Y vacancy (v(Y)) diffusion in cubic yttrium sesquioxide (Y2O3) (Ia-3) (ion charge: 3, path: the easiest) was studied in ML-HSE06 on a learned potential's paths, where its migration barrier equals 2.46 eV.
Within ML-r²SCAN on a learned potential's paths, Al vacancy (v(Al)) diffusion in tetragonal AlGaP2 (P-4m2) (ion charge: 3, path: the easiest) is found to have a migration barrier of 1.87 eV.
Within ML-r²SCAN on a learned potential's paths, Cd vacancy (v(Cd)) diffusion in monoclinic cadmium metasilicate (CdSiO3) (C2/c) (ion charge: 2, path: the easiest) is found to have a migration barrier of 1.05 eV.
Within ML-r²SCAN on a learned potential's paths, diffusion of interstitial Co in tetragonal Co2EuP2 (I4/mmm) (path: the easiest) is found to have a migration barrier of 0.64 eV.
Se migration by the vacancy mechanism in Zn2OSe (P3) (charge: 3, path: the easiest) was studied in ML-HSE06 on a learned potential's paths, where its migration barrier equals 1.24 eV.
Diffusion of interstitial Ni in cubic InNi (Pm-3m) (path: the easiest) was studied in ML-r²SCAN on a learned potential's paths, where its migration barrier equals 0.31 eV.
Within ML-r²SCAN on a learned potential's paths, Mn vacancy (v(Mn)) diffusion in orthorhombic GeMn2Ru (Imm2) (path: the easiest) is found to have a migration barrier of 0.89 eV.
Ba vacancy (v(Ba)) diffusion in cubic BaS3Sn (Pm-3m) (ion charge: 2, path: the easiest) was studied in ML-HSE06 on a learned potential's paths, where its migration barrier equals 2.08 eV.
Diffusion of interstitial B in orthorhombic As2B9HfSc3 (Cmcm) (path: the easiest) was studied in ML-r²SCAN on a learned potential's paths, where its migration barrier equals 0.89 eV.
As vacancy (v(As)) diffusion in monoclinic As6In5 (C2/m) (path: the easiest) was studied in ML-r²SCAN+rVV10 on a learned potential's paths, where its migration barrier equals 1.06 eV.
S migration by the vacancy mechanism in Y3AsS2 (Immm) (path: the easiest) was studied in ML-r²SCAN on a learned potential's paths, where its migration barrier equals 2.53 eV.
Li vacancy (v(Li)) diffusion in monoclinic B2Li2S3Se (C2) (ion charge: 1, path: the easiest) was studied in ML-HSE06 on a learned potential's paths, where its migration barrier equals 0.41 eV.
Ru vacancy (v(Ru)) diffusion in cubic Ru3Ti (Pm-3m) (path: the easiest) was studied in ML-r²SCAN on a learned potential's paths, where its migration barrier equals 1.30 eV.
Sr vacancy (v(Sr)) diffusion in orthorhombic O2P2Si2Sr (Pbcn) (ion charge: 2, path: the easiest) was studied in ML-HSE06 on a learned potential's paths, where its migration barrier equals 1.15 eV.
Diffusion of interstitial In in hexagonal EuIn2Si2 (P63/mmc) (path: the easiest) was studied in ML-r²SCAN+rVV10 on a learned potential's paths, where its migration barrier equals 0.30 eV.
Sr vacancy (v(Sr)) diffusion in triclinic Cs2O12Pu3Sr (P-1) (ion charge: 2, path: the easiest) was studied in ML-HSE06 on a learned potential's paths, where its migration barrier equals 1.87 eV.